Neural-network predictions for possibly hypothetical materials:

Calculations on Ta11Co6SiB3 in P63/mmc with ML-DFT (r2SCAN) yield a predicted band gap Eg of 0.00 eV.
With ML-r2SCAN with HSE06 band edges, we obtain for a Mo2B/InP(100) Schottky junction (remark: this method failed a lab check) a Schottky barrier height for electrons of 0.37 eV.
Calculations on fluorine on the nitrogen site (F_N) in SrZnNF in P4/nmm (in the growth regime where the defect forms most readily) with ML-r2SCAN with HSE06 band edges (remark: further charges may be stable) yield a ΔHf (EF = E_VBM + Eg/2) of 1.41 eV.
With ML-r2SCAN with HSE06 band edges, we obtain for a ZrZn/Cd2SeTe(110) Schottky junction (remark: this method failed a lab check) a Schottky barrier height for electrons of -0.28 eV.